Approximate values from a learned model for known or invented materials (not calculations):

An As interstitial in orthorhombic MgAl₃As₃Te (Pmc2₁) was studied in ML-HSE06 (remark: further charges may be stable), where its transition level above valence band (+1/0) equals 0.86 eV. Within ML-r²SCAN with HSE06 band edges, substitutional Si on the S site in monoclinic AuSbS₂ (P2₁/m) (remark: further charges may be stable) is found to have a transition level above valence band (+1/0) of 0.52 eV. A Li antisite on the O site in monoclinic LiCu₂O₃ (Cc) was studied in ML-r²SCAN with HSE06 band edges (remark: further charges may be stable), where its transition level above valence band (+1/0) equals 1.22 eV. Substitutional Ge on the Mo site in monoclinic mercurous molybdate (Hg₂MoO₄) (P2₁/c) was studied in ML-r²SCAN with HSE06 band edges (remark: further charges may be stable), where its transition level above valence band (+1/0) equals 0.69 eV.